Surrogate-model predictions

silicon, interstitial Cl next to interstitial H
functional: surrogate HSE06
binding energy, neutral complex from neutral partners: 2.15 eV

zinc-blende GaAs, Ga on As's site next to W on Ga's site
functional: ML-HSE06
binding energy (positive if they attract) (Ga_As(-2) + W_Ga(+1) → Ga_As–W_Ga(-1)): 1.58 eV

corundum (Al2O3), Fe on the Al sublattice as a nearest neighbour of Sc substituting for Al
functional: surrogate HSE06
defect-pair binding energy for Fe_Al(+2) + Sc_Al(0) → Fe_Al–Sc_Al(+2): 0.15 eV

beta-Ga2O3 (C2/m), O vacancy paired with a Ga interstitial
functional: ML-HSE06
binding energy (positive if they attract) (v_O(+2) + Ga_i(+3) → v_O–Ga_i(+5)): -1.46 eV

B1 MgO, nearest-neighbor pair of a Ti atom occupying a Mg site and Cl substituting for O
functional: surrogate HSE06
neutral binding energy: 0.62 eV

3C-SiC, single Cl interstitial with the B-on-C substitution as its nearest neighbour
functional: surrogate HSE06
binding energy of the 0 complex: 1.59 eV

wurtzite GaN, Y substituting for Ga beside a Hf atom occupying a Ga site
functional: ML-predicted HSE06
binding energy (positive if they attract) (Hf_Ga(+1) + Y_Ga(0) → Hf_Ga–Y_Ga(+1)): 0.07 eV

orthorhombic Si2N2O, carbon atom occupying an oxygen site next to lutetium on the silicon site
functional: ML-predicted HSE06
binding energy associated with C_O(+1) + Lu_Si(0) → C_O–Lu_Si(+1): 1.79 eV